Estimates, from a fitted model

# ML-estimated static dielectric constant; ML-estimated room-temperature thermal conductivity [W/(m K)]
barium lead niobium oxide Ba$_3$PbNb$_2$O$_9$ 101 1.32
LiMgAsSe$_4$ 10.7 1.33
MgNi3S4 14.2 5.6
LuGa3(BO3)4 11.1 5.4
AlAgMoWO$_8$ 11.3 1.36
tantalum bismuth lead sulfide Ta$_2$Bi$_2$PbS$_9$ 73 0.83
NdMoO$_4$Cl 11.1 2.68
Sr$_3$Sc$_2$TeO$_9$ 19.6 3.29